Machine-learning estimates, not calculations

Within ML-r2SCAN+rVV10, a film of cubic LuPd(111) on cubic FeNi<sub>3</sub>(100) is found to have a W<sub>sep</sub> of 3.4 J/m^2.
a film of cubic CoAl(111) on trigonal TiSe<sub>2</sub>(0001) was studied in ML-r2SCAN+rVV10, where its W<sub>sep</sub> equals 1.8 J/m^2.
a film of cubic PtIn<sub>2</sub>(111) on hexagonal Ti<sub>2</sub>AlC(0001) was studied in ML-r2SCAN+rVV10, where its W<sub>sep</sub> equals 3 J/m^2.
Within ML-r2SCAN+rVV10, a film of tetragonal Ni<sub>3</sub>P(100) on cubic TbTe(100) is found to have a W<sub>sep</sub> of 2.2 J/m^2.
Fm-3m LaBi(100) on Fm-3m LaSe(100) was studied in ML-r2SCAN+rVV10, where its W<sub>sep</sub> equals 0.8 J/m^2.
Pm-3m ScPt(111) on C2/m Pt3Si(110) was studied in ML-r2SCAN+rVV10, where its W<sub>sep</sub> equals 3.7 J/m^2.
Within ML-r2SCAN+rVV10, a film of hexagonal ZrB<sub>2</sub>(10-11) on monoclinic Co<sub>2</sub>Al<sub>9</sub>(001) is found to have a W<sub>sep</sub> of 3.4 J/m^2.
Os(0001) on an Al-terminated V<sub>2</sub>AlC(0001) substrate was studied in ML-r2SCAN+rVV10 (remark: this method has passed no lab check, and failed one on pairs that react), where its W<sub>sep</sub> equals 4.6 J/m^2.
Within ML-r2SCAN+rVV10, a film of rhombohedral NaNO<sub>3</sub>(10-14) on tetragonal BaMoO<sub>4</sub>(112) is found to have a W<sub>sep</sub> of 0.5 J/m^2.
Within ML-r2SCAN+rVV10, a film of rhombohedral As(0001) on tetragonal CuMnAs(001) is found to have a W<sub>sep</sub> of 1.4 J/m^2.
P63/mmc Ho(0001) on I41md TaP(103) was studied in ML-r2SCAN+rVV10, where its W<sub>sep</sub> equals 3.3 J/m^2.
a film of TaN(10-10) (P-6m2) on tetragonal BaSrTi<sub>2</sub>O<sub>6</sub>(110) [perovskite (100)] was studied in ML-r2SCAN+rVV10 (remark: this method failed a lab check: work of separation), where its W<sub>sep</sub> equals 1.8 J/m^2.
a film of monoclinic Ta<sub>2</sub>O<sub>5</sub>(100) on trigonal Ge<sub>2</sub>As<sub>2</sub>Te<sub>5</sub>(0001) was studied in ML-r2SCAN+rVV10, where its W<sub>sep</sub> equals 0.3 J/m^2.
Within ML-r2SCAN+rVV10, P63/mmc V2AlC(10-10) on Pm-3n V3Si(111) is found to have a W<sub>sep</sub> of 3.1 J/m^2.
Within ML-r2SCAN+rVV10, In(101) on a SrVO<sub>3</sub>(110) substrate (remark: this method has passed no lab check, and failed one on pairs that react) is found to have a W<sub>sep</sub> of 0.6 J/m^2.
Within ML-r2SCAN+rVV10, a film of orthorhombic Ni<sub>2</sub>Si(100) on cubic BeSe(100) (remark: this method failed a lab check: work of separation) is found to have a W<sub>sep</sub> of 1.9 J/m^2.
P4mm PbTiO3(100) on R-3m KDyS2(10-14) was studied in ML-r2SCAN+rVV10, where its W<sub>sep</sub> equals 1.6 J/m^2.
Ce(001) on IrO2(110) (rutile structure) was studied in ML-r2SCAN+rVV10 (remark: this method has passed no lab check, and failed one on pairs that react), where its W<sub>sep</sub> equals 5.5 J/m^2.
Within ML-r2SCAN+rVV10, a film of orthorhombic ZrSi<sub>2</sub>(021) on tetragonal Pt<sub>2</sub>Si(112) is found to have a W<sub>sep</sub> of 2.9 J/m^2.
Within ML-r2SCAN+rVV10, P-3m1 Ni2In3(10-10) on P4/mbm Mo3B2(110) is found to have a W<sub>sep</sub> of 3.7 J/m^2.
Within ML-r2SCAN+rVV10, a film of orthorhombic TaB(001) on hexagonal V<sub>2</sub>AlC(10-10) is found to have a W<sub>sep</sub> of 2.9 J/m^2.
Within ML-r2SCAN+rVV10, a film of cubic ZrC(100) on InSe(0001) (P-6m2) (remark: this method failed a lab check: work of separation) is found to have a W<sub>sep</sub> of 0.5 J/m^2.
a film of cubic Li(100) on hexagonal Pt<sub>2</sub>B(0001) was studied in ML-r2SCAN+rVV10, where its W<sub>sep</sub> equals 2.9 J/m^2.
Within ML-r2SCAN+rVV10, a film of cubic TaC(100) on rhombohedral RbErS<sub>2</sub>(10-11) (remark: this method failed a lab check: work of separation) is found to have a W<sub>sep</sub> of 0.6 J/m^2.